Machine-learning estimates, not calculations

formula; symmetry; system; functional; remark; result
CuAu-I ordered InGaAs2; P-4m2; Te on As's site next to interstitial H, an ordered alloy; ML-HSE06; -; E_bind (Te_As[+] + Hᵢ[+] → (Te_As-Hᵢ)[2+], positive = bound) -0.37 eV
cubic GaP; -; H-Se pair (Hᵢ–Se_P); estimated HSE06; -; E_bind (Se_P[+] + Hᵢ[-] → (Se_P-Hᵢ)[0], positive = bound) 0.8 eV
beta-Ga₂O₃; C2/m; F-N pair (Fᵢ–N_O); ML-HSE06; shallow levels aren't counted; (-/2-) level relative to the valence band maximum 2.93 eV
monoclinic ZrO2; P21/c; Sc on Zr's site next to Zn on Zr's site; estimated HSE06; -; E_bind (Sc_Zr[0] + Zn_Zr[0] → (Sc_Zr-Zn_Zr)[0], positive = bound) 0.92 eV
ferroelectric orthorhombic HfO₂; -; W-Sc pair (WHf–ScHf); ML-HSE06; shallow levels aren't counted; (+/0) level relative to the valence band maximum 3.18 eV
sapphire (Al₂O₃); -; Ti-Li pair (TiAl–LiAl); ML-HSE06; -; E_bind (Fermi energy at the conduction band edge, positive = bound) -0.91 eV
alpha-GaN; -; Fe-Ba pair (FeGa–BaGa); ML-predicted HSE06; -; E_bind (Ba_Ga[0] + Fe_Ga[0] → (Ba_Ga-Fe_Ga)[0], positive = bound) 0.44 eV
diamond cubic Si; Fd3̄m; defect pair of the vanadium interstitial and a substitutional Bi dopant; ML-HSE06; -; E_bind (Bi_Si[0] + vanadiumᵢ[0] → (Bi_Si-vanadiumᵢ)[0], positive = bound) 0.55 eV
C; Fd-3m; interstitial C next to interstitial Ni; estimated HSE06; shallow levels aren't counted; (-/2-) level relative to the valence band maximum 5.19 eV
cubic GaAs; -; Be-B pair (BeGa–BGa); ML-predicted HSE06; -; E_bind (neutral pair from neutral constituents, positive = bound) -0.07 eV
ZnTe; F-43m; Be on Zn's site next to N on Te's site; ML-estimated HSE06; -; E_bind (neutral pair from neutral constituents, positive = bound) -0.06 eV
cubic AlAs; -; W-Si pair (WAl–SiAl); ML-estimated HSE06; -; E_bind (neutral pair from neutral constituents, positive = bound) 0.63 eV
2H-WS₂; P6₃/mmc; Se-Li pair (SeS–LiW); ML-HSE06; -; E_bind (Li_W[2-] + Se_S[0] → (Li_W-Se_S)[2-], positive = bound) 0.22 eV
alpha-quartz SiO₂; P3₂21; O-Ca pair (Oᵢ–Ca_Si); ML-HSE06; -; E_bind (neutral pair from neutral constituents, positive = bound) 2.58 eV
4H-SiC; P63mc; C on Si's site next to Sr on C's site; ML-HSE06; -; E_bind (C_Si[0] + Sr_C[2-] → (C_Si-Sr_C)[2-], positive = bound) 2.07 eV
cubic In₂O₃; -; Cl-vacancy pair (Clᵢ–Vac_In); ML-predicted HSE06; -; E_bind (Vac_In[0] + Clᵢ[+] → (Vac_In-Clᵢ)[+], positive = bound) 1.56 eV
diamond-cubic Ge; Fd-3m; As on Ge's site next to O on Ge's site; estimated HSE06; -; E_bind (As_Ge[+] + O_Ge[0] → (As_Ge-O_Ge)[+], positive = bound) 1.05 eV
alpha-quartz GeO₂; P3₁21; K-Ca pair (Kᵢ–Ca_Ge); ML-HSE06; -; E_bind (Ca_Ge[0] + Kᵢ[+] → (Ca_Ge-Kᵢ)[+], positive = bound) 1.22 eV
wurtzite AlN; P63mc; As on N's site next to S on N's site; ML-estimated HSE06; shallow levels aren't counted; (3+/2+) level relative to the valence band maximum 0.33 eV
zinc blende SiGe; F4̄3m; Cr-Sn pair (Crᵢ–Sn_Si), alloy with ordered site occupancy; ML-estimated HSE06; shallow levels aren't counted; donor ionization energy (+/0) 0.28 eV
beta-Si₃N₄; -; La-Fe pair (LaSi–FeSi); surrogate HSE06; -; E_bind (neutral pair from neutral constituents, positive = bound) 0.84 eV
zircon (ZrSiO₄); -; C-N pair (Cᵢ–N_O); ML-estimated HSE06; -; E_bind (N_O[-] + Cᵢ[4+] → (N_O-Cᵢ)[3+], positive = bound) 4.08 eV
MgO; Fm-3m; Ni on Mg's site next to Sc on Mg's site; ML-estimated HSE06; -; E_bind (Ni_Mg[+] + Sc_Mg[+] → (Ni_Mg-Sc_Mg)[2+], positive = bound) -0.44 eV
rhombohedral LaAlO₃; -; Re-Nb pair (ReAl–NbAl); estimated HSE06; shallow levels aren't counted; (2+/+) level relative to the valence band maximum 3.89 eV